crystal & symmetry & case & method & remark & result \\
\hline
BaSrSn & Pnma & (001) surface, from the bulk band edges & ML-DFT-HSE06 & - & VBM depth below vacuum 2.3 eV \\
C$_{10}$H$_{24}$BrN$_{2}$NaO$_{5}$ & C2, monoclinic & - & ML-r2SCAN+rVV10 & without LO-TO splitting & ω$_{max}$(Γ) 3465 1/cm \\
Bi$_{2}$SrS$_{4}$ & Cmcm, orthorhombic & - & ML-DFT-r2SCAN & - & electronic dielectric permittivity ε$_{el}$ (r2SCAN meta-GGA) 10 \\
Cd$_{8}$Li$_{7}$KAs$_{8}$ & I4/mmm, tetragonal & Cd vacancy defect, in the growth that favours it most & ML-r2SCAN with HSE06 band edges & further charges may be stable & defect formation energy E^f for a mid-gap Fermi level 0.7 eV \\